Approximate values from a learned model for materials that may not exist (not first-principles results):

1. trigonal Zr₇Sn₂C₆ in P-3m1: ML-r2SCAN αV/3 at 300 K 6.9 ppm/K
2. cubic ThN(100)/orthorhombic Sb₂Se₃(101) interface, fit 2: ML-r2SCAN+rVV10 with HSE06 band edges (remark: this method failed a lab check) electron barrier height 0.30 eV
3. (100)-oriented cubic AlGaAs₂PdS₇ surface in Fd-3m: ML-r2SCAN+rVV10 ionisation energy 5.49 eV
4. (010)-oriented orthorhombic YPd₅In surface in Cmmm: ML-r2SCAN surface energy 1.27 J m⁻²
5. monoclinic Tl(SO₄)F in C2/c: ML-r2SCAN+rVV10 incompressibility 47.6 GPa
6. orthorhombic Sr₆Hf₄ZrTiAs₁₂ in Amm2: ML-HSE06 estimated bandgap 0.00 eV
7. monoclinic Cu₂MgTiO₄ in C2/c: ML-PBEsol estimated bandgap 1.18 eV
8. SiCN:H glass (55 at.% Si, 10 at.% C, 8 at.% N and 27 at.% H, 2.279 g/cc): ML-r2SCAN (remark: a learned potential made the glass) static dielectric constant 13.1
9. K2ZnH4 in Pnma: ML-HSE06 clamped-ion dielectric permittivity ε(∞) 2.85
10. (0001)-oriented rhombohedral Na₂LiLaSb₂ surface in R-3, from the bulk band edges: ML-r2SCAN ionisation energy 2.81 eV
11. HfIn2Bi in P21/c, Bi and In on each other's sites, charge: 0: ML-r2SCAN ΔE for site exchange of a nearby atom pair 0.33 eV
12. CuAu(101) deposited on rhenium diboride-structured ReB₂(11−20): ML-r2SCAN+rVV10 (remark: this method failed a lab check) separation work 3.49 J m⁻²
13. orthorhombic Mg₇Ni₃O₁₀ in Fdd2: ML-HSE06 with spin-orbit coupling where it matters, over all directions electron effective mass 4.6 mₑ
14. Pnma IrSi(010) on F-43m BeTe(110): ML-r2SCAN+rVV10 with HSE06 band edges (remark: this method failed a lab check) electron barrier height 1.56 eV
15. tetragonal Sc₂Cd₂Te₅ in P4₂/nmc: ML-r2SCAN estimated bandgap 0.73 eV
16. rhombohedral Gd₂SeCl₂F₂ in R-3m: ML-r2SCAN+rVV10 estimated bandgap 2.76 eV